| Crystal | Symmetry | Functional | Formation energy [eV/atom] |
|---|---|---|---|
| HgAsSeS2 | P-1 | ML-r2SCAN+rVV10 | -0.1 |
| intermetallic LaYNi2Zr4 | Amm2 | ML-r2SCAN | -0.2 |
| ZnNa2SiSe4 | P4/nbm | ML-r2SCAN+rVV10 | -0.9 |
| niobium selenide Nb2Se5 | Cccm | ML-r2SCAN+rVV10 | -0.8 |
| hafnium titanium aluminum carbide Hf9Ti4AlC | Cm | ML-r2SCAN | -0.2 |
| Mo2NiHf2S5O6 | P3m1 | ML-r2SCAN+U | -1.9 |
| titanium(IV) oxychloride | Imm2 | ML-HSE06+D3 | -2.3 |
| Al2Hf5Rh3 | R-3m | ML-r2SCAN+rVV10 | -0.7 |
| GaAl3Na2Ba2N6 | P-1 | ML-r2SCAN | -1.0 |
| sodium hafnium titanium oxide Na2Hf2Ti2O9 | P-3c1 | ML-r2SCAN | -3.2 |
| scandium yttrium vanadium oxide ScY2V3O12 | P-1 | ML-HSE06 | -3.1 |
| zinc molybdenum manganese silicide ZnMoMn2Si8 | Pmmm | ML-r2SCAN | -0.2 |
| Au2Ga | Pnma | ML-r2SCAN | -0.1 |
| BaFeHP2O8 | Pc | ML-r2SCAN+U | -2.5 |
| Y2MgZn2 | Cmmm | ML-r2SCAN | -0.3 |
| intermetallic Y3Ni2Rh | Ibam | ML-r2SCAN | -0.5 |